Properties predicted by machine learning for real and hypothetical materials

At the ML-DFT-r2SCAN level, BaSr3Bi12Rh2 intermetallic in Pm shows a longitudinal sound velocity of 2.71 km/s.

According to ML-r²SCAN+U, Ni3Pd2SeF18 in P21/m has a longitudinal sound velocity of 4.43 km/s.

At the ML-DFT-r2SCAN level, Ca3Cu4Si4 (calcium copper silicide) in Immm shows a longitudinal sound velocity of 5.89 km/s.

According to ML-DFT-r2SCAN, K4Mg2GeSe3O3 in Imm2 has a longitudinal sound velocity of 4.35 km/s.

At the ML-DFT-r2SCAN level, DyScGe (dysprosium scandium germanide) in Pnma shows a longitudinal sound velocity of 4.56 km/s.

At the ML-DFT-r2SCAN level, MoNb14Au intermetallic in P4/mmm shows a longitudinal sound velocity of 5.26 km/s.

According to ML-DFT-r2SCAN, FePdSn4 intermetallic in P4/mmm has a longitudinal sound velocity of 3.88 km/s.

At the ML-DFT-r2SCAN level, CrP (chromium phosphide) in P6_3/mmc shows a longitudinal sound velocity of 7.37 km/s.

According to ML-DFT-r2SCAN, Sc6Ru5Zn intermetallic in Immm has a longitudinal sound velocity of 5.53 km/s.

According to ML-r²SCAN+U, BaPdP2O8 in P-3 has a longitudinal sound velocity of 5.10 km/s.

According to ML-DFT-r2SCAN, Na2Cu3Si3Ag4Se12 in I-4 has a longitudinal sound velocity of 3.55 km/s.

According to ML-r²SCAN+rVV10, C10H14O3 in P2_1 has a longitudinal sound velocity of 3.90 km/s.

According to ML-r²SCAN+rVV10, La2ZrTe (lanthanum zirconium telluride) in Cmcm has a longitudinal sound velocity of 3.81 km/s.

According to ML-DFT-r2SCAN, Mg2RuSn intermetallic in P6_3/mmc has a longitudinal sound velocity of 4.87 km/s.

At the ML-DFT-r2SCAN level, Y4AgSeS2 in P2/m shows a longitudinal sound velocity of 4.87 km/s.

At the ML-DFT-r2SCAN level, Cr3Ni3Pt2 intermetallic in R-3m shows a longitudinal sound velocity of 5.12 km/s.

According to ML-DFT-r2SCAN, Ba3Mg8 intermetallic in R-3m has a longitudinal sound velocity of 3.91 km/s.

According to ML-DFT-r2SCAN, LaY2GaC (lanthanum yttrium gallium carbide) in P4/mmm has a longitudinal sound velocity of 5.22 km/s.

According to ML-r²SCAN+rVV10, C16H39LiO6Si3 in R3 has a longitudinal sound velocity of 3.58 km/s.

According to ML-DFT-r2SCAN, Ca3Au4 intermetallic in Immm has a longitudinal sound velocity of 3.07 km/s.

According to ML-DFT-r2SCAN, Zr4AuGaC2 in P-6m2 has a longitudinal sound velocity of 5.40 km/s.

According to ML-DFT-r2SCAN, YTeCuGa in F-43m has a longitudinal sound velocity of 3.83 km/s.

At the ML-DFT-r2SCAN level, Sc8Ti6Mo3Os7 intermetallic in R-3 shows a longitudinal sound velocity of 5.16 km/s.

According to ML-DFT-r2SCAN, ScAg2Ga intermetallic in P6_3/mmc has a longitudinal sound velocity of 4.35 km/s.

At the ML-DFT-r2SCAN level, Sr3Al11As7O16 in P2_1 shows a longitudinal sound velocity of 6.05 km/s.

At the ML-DFT-r2SCAN level, Sr18Y2Ti4Zn8SO30 in P-1 shows a longitudinal sound velocity of 5.80 km/s.

At the ML-r²SCAN+U level, Zn2TiTeO6 in C2/c shows a longitudinal sound velocity of 5.47 km/s.

At the ML-r²SCAN+rVV10 level, Rb2Hg2PtBr8 (rubidium mercury platinum bromide) in C2/m shows a longitudinal sound velocity of 2.17 km/s.

At the ML-DFT-r2SCAN level, BaGdTe2 (barium gadolinium telluride) in P6_3/mmc shows a longitudinal sound velocity of 3.46 km/s.

At the ML-DFT-r2SCAN level, HfRu2 intermetallic in Fd-3m shows a longitudinal sound velocity of 5.14 km/s.

According to ML-DFT-r2SCAN, Ni2MgPt3Al4 in P-4m2 has a longitudinal sound velocity of 4.75 km/s.

According to ML-DFT-r2SCAN, Sn7Al3 intermetallic in C2/m has a longitudinal sound velocity of 3.42 km/s.